{"compound": "Pm-3m PdCu3(110) on P4/nmm NdSF(001)", "method": "ML-r²SCAN+rVV10 with HSE06 band edges", "remark": "this method failed a lab check; 4f levels left out", "barrier height ΦBn [eV]": -0.12}
{"compound": "tetragonal Mo3B2 (100) on B1 NaI (100)", "method": "ML-r²SCAN+rVV10 with HSE06 band edges", "remark": "this method failed a lab check", "barrier height ΦBn [eV]": 1.23}
{"compound": "hexagonal MoN (11-20) on cubic CaF2 (110)", "method": "ML-r²SCAN+rVV10 with HSE06 band edges", "remark": "this method failed a lab check", "barrier height ΦBn [eV]": 2.78}
{"compound": "Pm-3m ScPt(110) on Pmn21 Te2SO7(010)", "method": "ML-r²SCAN+rVV10 with HSE06 band edges", "remark": "this method failed a lab check", "barrier height ΦBn [eV]": 1.83}
{"compound": "Fm-3m LaBi(100) on P-3m1 SrMg2As2(0001)", "method": "ML-r²SCAN+rVV10 with HSE06 band edges", "remark": "this method failed a lab check", "barrier height ΦBn [eV]": 1.03}
{"compound": "Cmcm ZrSi(001) on Pnma La2TiO5(001)", "method": "ML-r²SCAN+rVV10 with HSE06 band edges", "remark": "this method failed a lab check", "barrier height ΦBn [eV]": 0.95}
{"compound": "orthorhombic LaRh (010) on cubic MgS (100)", "method": "ML-r²SCAN+rVV10 with HSE06 band edges", "remark": "this method failed a lab check", "barrier height ΦBn [eV]": 0.91}
{"compound": "fcc Cu (110) on tetragonal AgInS2 (101)", "method": "ML-r²SCAN+rVV10 with HSE06 band edges", "remark": "this method failed a lab check", "barrier height ΦBn [eV]": 0.18}
{"compound": "B2 TbMg (110) on cubic ScNiSb (110)", "method": "ML-r²SCAN+rVV10 with HSE06 band edges", "remark": "this method failed a lab check; 4f levels left out", "barrier height ΦBn [eV]": 0.21}
{"compound": "P21/m MoTe2(001) on Fm-3m ZnO(100)", "method": "ML-r²SCAN+rVV10 with HSE06 band edges", "remark": "this method failed a lab check", "barrier height ΦBn [eV]": 1.44}
{"compound": "fluorite-type NiSi2 (110) on 4H SiC (10-10)", "method": "ML-r²SCAN+rVV10 with HSE06 band edges", "remark": "this method failed a lab check", "barrier height ΦBn [eV]": 1.64}
{"compound": "hexagonal Nb4AlC3 (0001) on hexagonal ScAl3C3 (0001)", "method": "ML-r²SCAN+rVV10 with HSE06 band edges", "remark": "this method failed a lab check", "barrier height ΦBn [eV]": 0.79}